# A fitted model's guesses for real and hypothetical materials (not calculations)

At the ML-r²SCAN+rVV10 level, cubic YB6 (110) with a rhombohedral CaPtF6 (10-11) overlayer, coincidence cell 4 (remark: this method failed a lab check) shows a work of separation of 2.87 J/m².
At the ML-r²SCAN+rVV10 level, trigonal MgAl2C2 (0001) with a cubic Si (111) overlayer (remark: this method failed a lab check) shows a work of separation of 1.77 J/m².
At the ML-r²SCAN+rVV10 level, P63/mmc La(0001) on F-43m CdTe(110) (remark: this method failed a lab check) shows a work of separation of 1.61 J/m².
According to ML-r²SCAN+rVV10, fcc Al (111) with a cubic V3Sn (110) overlayer (remark: this method failed a lab check) has a work of separation of 4.45 J/m².
At the ML-r²SCAN+rVV10 level, cubic Ge (100) with a rhombohedral HgIn (01-12) overlayer, coincidence cell 3 (remark: this method failed a lab check) shows a work of separation of 1.36 J/m².
At the ML-r²SCAN+rVV10 level, tetragonal AgGaS2 (101) with a tetragonal FeF2 (001) overlayer (remark: this method failed a lab check) shows a work of separation of 0.93 J/m².
According to ML-r²SCAN+rVV10, tetragonal AlInP2 (112) [zincblende (110)] with a δ-Ni2Si (001) overlayer (remark: this method failed a lab check) has a work of separation of 2.10 J/m².
According to ML-r²SCAN+rVV10, rhombohedral MoS2 (0001) with a monoclinic NbAs2 (20-1) overlayer (remark: this method failed a lab check) has a work of separation of 0.37 J/m².
According to ML-r²SCAN+rVV10, orthorhombic Sr2In2O5 (100) with a tetragonal BiOI (001) overlayer (remark: this method failed a lab check) has a work of separation of 0.39 J/m².
According to ML-r²SCAN+rVV10, rhombohedral GeSb2Te4 (0001) with a tetragonal ZrH2 (112) overlayer (remark: this method failed a lab check) has a work of separation of 1.11 J/m².
At the ML-r²SCAN+rVV10 level, L12 CuAu3 (100) with a cubic Li2Se (111) overlayer, coincidence cell 3 (remark: this method failed a lab check) shows a work of separation of 1.05 J/m².
At the ML-r²SCAN+rVV10 level, tetragonal MgF2 (110) with a NaCl-type ThGe (100) overlayer (remark: this method failed a lab check) shows a work of separation of 0.64 J/m².
According to ML-r²SCAN+rVV10, tetragonal BaO2 (001) with a β′-NbRu (111) overlayer (remark: this method failed a lab check) has a work of separation of 6.05 J/m².
At the ML-r²SCAN+rVV10 level, GaSe (0001) (P6_3/mmc) with an orthorhombic Ru4Si3 (001) overlayer (remark: this method failed a lab check) shows a work of separation of 0.63 J/m².
At the ML-r²SCAN+rVV10 level, Cm AlGa3N4(010) [wurtzite (11-20)] on Cmc21 Ge2ON2(110) (remark: this method failed a lab check) shows a work of separation of 3.13 J/m².
According to ML-r²SCAN+rVV10, trigonal BaMg2As2 (0001) with a rock-salt LiI (100) overlayer (remark: this method failed a lab check) has a work of separation of 0.51 J/m².
According to ML-r²SCAN+rVV10, cubic NaCl (100) with a tetragonal Nb3B2 (100) overlayer (remark: this method failed a lab check) has a work of separation of 0.74 J/m².
At the ML-r²SCAN+rVV10 level, hexagonal MgTe (10-10) with a PbFCl-type LaSF (001) overlayer (remark: this method failed a lab check) shows a work of separation of 0.45 J/m².
At the ML-r²SCAN+rVV10 level, orthorhombic SrSnO3 (001) with a cubic KMgF3 (100) overlayer (remark: this method failed a lab check) shows a work of separation of 1.24 J/m².
According to ML-r²SCAN+rVV10, δ-Ni2Si (100) with an orthorhombic NdRhO3 (100) overlayer (remark: this method failed a lab check) has a work of separation of 2.91 J/m².
According to ML-r²SCAN+rVV10, P-6m2 TaN(11-20) on Pm-3m YbPd(110) (remark: this method failed a lab check) has a work of separation of 2.99 J/m².
At the ML-r²SCAN+rVV10 level, hexagonal BeO (11-20) with a cubic HfO2 (111) overlayer (remark: this method failed a lab check) shows a work of separation of 1.49 J/m².
According to ML-r²SCAN+rVV10, Cmc21 Bi2GeO5(110) on Pm-3m NbRh3(110), fit 3 (remark: this method failed a lab check) has a work of separation of 2.92 J/m².
According to ML-r²SCAN+rVV10, cubic SrO (100) with a MAX-phase V2GaC (0001) overlayer (remark: this method failed a lab check) has a work of separation of 1.08 J/m².
At the ML-r²SCAN+rVV10 level, orthorhombic LiC (101) with a cubic ZrRh3 (100) overlayer (remark: this method failed a lab check) shows a work of separation of 2.04 J/m².
According to ML-r²SCAN+rVV10, monoclinic MgWO4 (010) with a chalcopyrite CuBS2 (101) overlayer (remark: this method failed a lab check) has a work of separation of 0.61 J/m².
At the ML-r²SCAN+rVV10 level, orthorhombic GeAsSe (001) with an orthorhombic NiFe2O4 (010) [spinel (110)] overlayer (remark: this method failed a lab check) shows a work of separation of 0.53 J/m².
At the ML-r²SCAN+rVV10 level, Fm-3m Pt(111) on Fm-3m NiSi2(110), fit 4 (remark: this method failed a lab check) shows a work of separation of 4.26 J/m².
At the ML-r²SCAN+rVV10 level, hexagonal ZnO (11-20) with an orthorhombic CaAg (010) overlayer (remark: this method failed a lab check) shows a work of separation of 1.75 J/m².
At the ML-r²SCAN+rVV10 level, monoclinic TaON (11-1) with a cubic KCl (110) overlayer (remark: this method failed a lab check) shows a work of separation of 0.47 J/m².
According to ML-r²SCAN+rVV10, tetragonal Ga2Te5 (100) with a hexagonal WSe2 (0001) overlayer (remark: this method failed a lab check) has a work of separation of 0.21 J/m².
According to ML-r²SCAN+rVV10, trigonal BaMg2Sb2 (0001) with a cubic Si (100) overlayer (remark: this method failed a lab check) has a work of separation of 1.23 J/m².